ML-r2SCAN gives hexagonal Zr3Be2B4 (P-62m) a predicted VBM–CBM gap of 0.00 eV. ML-r2SCAN+U gives triclinic Cs5Mn2Ni2P4O18 (P-1) a predicted VBM–CBM gap of 2.28 eV. ML-r2SCAN+U gives rhombohedral Ba3Cr(BO3)3 (R-3) a predicted VBM–CBM gap of 3.48 eV. ML-r2SCAN+rVV10 gives SnTiO4 (Cmm2) a predicted VBM–CBM gap of 2.39 eV. ML-r2SCAN+U predicts that orthorhombic Ni2Ga2O5 (Cmcm) has a predicted VBM–CBM gap of 2.18 eV. ML-r2SCAN+U+rVV10 predicts that monoclinic MnF3·3H2O (P2_1/c) has a predicted VBM–CBM gap of 1.98 eV. ML-r2SCAN gives La2Cu2Ge2NH (P-4m2) a predicted VBM–CBM gap of 0.00 eV. ML-r2SCAN+U gives monoclinic V4TiO5 (P2_1/c) a predicted VBM–CBM gap of 0.90 eV. ML-r2SCAN+rVV10 gives trigonal MnSeS3 (P3m1) a predicted VBM–CBM gap of 0.00 eV. ML-r2SCAN+rVV10 gives monoclinic YMg2Al7Te8As4 (Cm) a predicted VBM–CBM gap of 1.63 eV. ML-r2SCAN+rVV10 predicts that La2(CN2)3 (C2/c) has a predicted VBM–CBM gap of 3.21 eV. ML-r2SCAN+U+rVV10 predicts that monoclinic Mn(OH)Br (C2/m) has a predicted VBM–CBM gap of 3.34 eV. ML-r2SCAN gives PbMoO4 (P-1) a predicted VBM–CBM gap of 2.89 eV. ML-r2SCAN+rVV10 gives tetragonal ZnCN2 (P4_2/mmc) a predicted VBM–CBM gap of 2.56 eV. ML-r2SCAN gives tetragonal Sc2AgAl2 (P4/mbm) a predicted VBM–CBM gap of 0.00 eV. ML-r2SCAN gives cubic SrCr2S4 (Fd-3m) a predicted VBM–CBM gap of 1.49 eV. ML-r2SCAN predicts that rhombohedral Sr12Pr4GaSe12 (R-3m) (remark: 4f levels left out) has a predicted VBM–CBM gap of 0.00 eV. ML-r2SCAN predicts that tetragonal SrHf8P4 (I4/m) has a predicted VBM–CBM gap of 0.00 eV. ML-r2SCAN predicts that tetragonal La7ZrAl16Co16B8 (I-4) has a predicted VBM–CBM gap of 0.00 eV. ML-r2SCAN predicts that orthorhombic SrNbB (Cmmm) has a predicted VBM–CBM gap of 0.00 eV. ML-r2SCAN predicts that orthorhombic AlNb2Sn (Cmcm) has a predicted VBM–CBM gap of 0.00 eV. ML-r2SCAN predicts that orthorhombic La3Cu4Te4 (Immm) has a predicted VBM–CBM gap of 0.00 eV. ML-r2SCAN+rVV10 gives monoclinic C9H8ClCoN3O3 (Cc) a predicted VBM–CBM gap of 1.62 eV. ML-r2SCAN+rVV10 predicts that PtTe3 (R-3m) has a predicted VBM–CBM gap of 0.00 eV.